formula	space group	case	method	remark	result
amorphous Sn24Ge8Te58Se10	-	-	ML-r2SCAN+rVV10	a learned potential made the glass	E$_{form}$ -0.1 eV atom⁻¹
P6$_3$/mmc LiNbO$_2$(0001)/P6$_3$/mmc WSe$_2$(0001)	-	-	ML-r2SCAN+rVV10	this method failed a lab check	ideal work of separation 0.6 J/m2
CdBaO$_2$	Cm, monoclinic	Cd on the Ba site, under the most favorable growth conditions for the defect	ML-r2SCAN with HSE06 band edges	further charges may be stable	formation energy for E$_F$ in the middle of the band gap 0.7 eV
Rh$_3$Pd$_4$IrAl$_{16}$	P$\bar{4}$m2, tetragonal	-	ML-r2SCAN	-	plasma energy ħω_p 4.6 eV